Estimated by a model fitted to DFT

{"compound": "α-Al2O3", "system": "In on Al's site next to interstitial Cu", "method": "ML-HSE06", "energy gain upon In_Al(0) + Cu_i(-1) → In_Al–Cu_i(-1) [eV]": 1.27}
{"compound": "Cu2O", "system": "interstitial Mn [+3], cuprite", "method": "surrogate r2SCAN", "long-range migration barrier [eV]": 0.6}
{"compound": "rutile GeO2", "system": "Mn in place of one Ge atom beside F at an O site", "method": "ML-estimated HSE06", "remark": "shallow levels aren't counted", "(+1/0) level measured from the valence band maximum [eV]": 1.9}
{"compound": "ZrO2", "space_group": "P21/c", "system": "interstitial Na diffusion, monoclinic, charge +1", "method": "estimated r2SCAN", "kinetic barrier to long-range diffusion [eV]": 2.34}
{"compound": "diamond cubic Si", "space_group": "Fd-3m", "system": "nearest-neighbor pair of a Pt_Si substitution and Au at a Si site", "method": "surrogate HSE06", "reaction energy gain for Au_Si(0) + Pt_Si(+1) → Au_Si–Pt_Si(+1) [eV]": 1.4}
{"compound": "bulk hexagonal BN", "system": "nearest-neighbour pair of an extra N atom between lattice sites and a single Si atom replacing B", "method": "estimated HSE06", "binding energy of the pair in charge state 0 [eV]": 2.26}
{"compound": "CaF2", "system": "interstitially diffusing Mo in the 0 charge state, fluorite-type", "method": "estimated r2SCAN", "migration barrier [eV]": 1.51}
{"compound": "4H-SiC", "system": "substitutional Ag on the C site next to the Al_Si substitutional defect", "method": "surrogate HSE06", "binding energy (positive if they attract) (Fermi level at mid-gap) [eV]": 0.47}